All results below come from a machine-learned surrogate that estimates what the named method would give; none is a calculation or measurement. Some random noise has been added.

For the Cr3Si (A15)/SiGe(110) interface with a single Ti interstitial (remark: an idealized interface), we find the ML-estimated r2SCAN interface segregation energy to be -3.3 eV.
Estimated best-site segregation energy for the B-on-Si substitution at the interface of Si(111) with an overlayer of CaAl2 (remark: an idealized interface) (ML-estimated r2SCAN): -0.2 eV.
For the C_Ge substitutional defect at the ZrGe/Ge(001) interface (remark: an idealized interface), ML-estimated r2SCAN gives the segregation energy (negative when the best interface site is more stable than a site inside the semiconductor) as about -1.5 eV.
Our ML-estimated r2SCAN estimate of the bulk-to-interface segregation energy for the Yb3Si5/Ge(001) heterointerface hosting a single vanadium interstitial (remark: an idealized interface) is -1.5 eV.
